Estimates from a network trained on simulations for known or invented materials (not simulated directly)

We ran ML-HSE06 with spin–orbit coupling on the InP–AlP₀.₂₅As₀.₇₅ heterointerface, (001) orientation, at the in-plane lattice constant of GaAs (remark: this method failed a lab check) and found that its electron barrier from the first layer into the second is 0.19 eV. When the Sn₀.₀₉₃₇₅Ge₀.₉₀₆₂₅–ZnTe₀.₁₈₇₅Se₀.₈₁₂₅ heterointerface, (110) orientation, at the in-plane lattice constant of Si is calculated with ML-HSE06 with spin–orbit coupling (remark: this method failed a lab check), the electron barrier from the first layer into the second is 0.40 eV. We ran ML-HSE06 with spin–orbit coupling on the In₀.₁₈₇₅Al₀.₀₆₂₅Ga₀.₇₅N–GaN heterointerface, (0001) orientation, at the in-plane lattice constant of Al₀.₆₂₅Ga₀.₃₇₅N (remark: this method failed a lab check) and found that its electron barrier from the first layer into the second is 0.49 eV. We ran ML-HSE06 with spin–orbit coupling on AlSb/Al0.9375Ga0.0625As0.0625Sb0.9375 on In0.75Al0.25As(001) (remark: this method failed a lab check) and found that its electron barrier from the first layer into the second is 0.02 eV. We ran ML-HSE06 with spin–orbit coupling on the InP–Ga₀.₂₅Al₀.₇₅Sb heterointerface, (110) orientation, at the in-plane lattice constant of InAs₀.₂₅P₀.₇₅ (remark: this method failed a lab check) and found that its electron barrier from the first layer into the second is 0.61 eV. We ran ML-HSE06 with spin–orbit coupling on the Ga₀.₂₅Al₀.₇₅P–GaAs heterointerface, (001) orientation, at the in-plane lattice constant of GaAs (remark: this method failed a lab check) and found that its electron barrier from the first layer into the second is 0.22 eV. When the Ge₀.₈₄₃₇₅Si₀.₁₅₆₂₅–Ge₀.₅Si₀.₅ heterointerface, (110) orientation, at the in-plane lattice constant of Si₀.₈₄₃₇₅Ge₀.₁₅₆₂₅ is calculated with ML-HSE06 with spin–orbit coupling (remark: this method failed a lab check), the electron barrier from the first layer into the second is -0.05 eV. When In0.6875Al0.3125P/GaAs0.1875Sb0.8125 on In0.5Al0.5As(001) is calculated with ML-HSE06 with spin–orbit coupling (remark: this method failed a lab check), the electron barrier from the first layer into the second is 0.00 eV. When the In₀.₂₅Al₀.₃₇₅Ga₀.₃₇₅As–Ga₀.₁₂₅In₀.₈₇₅As heterointerface, (001) orientation, at the in-plane lattice constant of In₀.₂₅Ga₀.₇₅As is calculated with ML-HSE06 with spin–orbit coupling (remark: this method failed a lab check), the electron barrier from the first layer into the second is -0.67 eV. When Si0.09375Ge0.90625/In0.3125Al0.6875As0.75P0.25 on Si(001) is calculated with ML-HSE06 with spin–orbit coupling (remark: this method failed a lab check), the electron barrier from the first layer into the second is -0.12 eV. We ran ML-HSE06 with spin–orbit coupling on the Ga₀.₆₈₇₅In₀.₃₁₂₅As–Al₀.₈₇₅In₀.₁₂₅As heterointerface, (001) orientation, at the in-plane lattice constant of GaAs (remark: this method failed a lab check) and found that its electron barrier from the first layer into the second is 0.45 eV. When the Ga₀.₈₁₂₅In₀.₁₈₇₅P–GaP₀.₃₁₂₅As₀.₆₈₇₅ heterointerface, (001) orientation, at the in-plane lattice constant of AlAs is calculated with ML-HSE06 with spin–orbit coupling (remark: this method failed a lab check), the electron barrier from the first layer into the second is -0.04 eV. We ran ML-HSE06 with spin–orbit coupling on the In₀.₈₁₂₅Ga₀.₁₈₇₅As₀.₃₇₅P₀.₆₂₅–In₀.₂₅Al₀.₆₈₇₅Ga₀.₀₆₂₅P₀.₃₁₂₅Sb₀.₆₈₇₅ heterointerface, (110) orientation, at the in-plane lattice constant of InP (remark: this method failed a lab check) and found that its electron barrier from the first layer into the second is 0.62 eV. We ran ML-HSE06 with spin–orbit coupling on Hg0.0625Cd0.9375S/GaAs0.5Sb0.5 on GaAs(001) (remark: this method failed a lab check) and found that its electron barrier from the first layer into the second is 0.78 eV. We ran ML-HSE06 with spin–orbit coupling on Al0.1875Ga0.8125As0.625P0.375/In0.4375Ga0.5625As on GaAs(001) (remark: this method failed a lab check) and found that its electron barrier from the first layer into the second is -0.64 eV. We ran ML-HSE06 with spin–orbit coupling on InAs0.625P0.375/InAs0.375P0.625 on In0.75Ga0.25As(001) (remark: this method failed a lab check) and found that its electron barrier from the first layer into the second is 0.11 eV.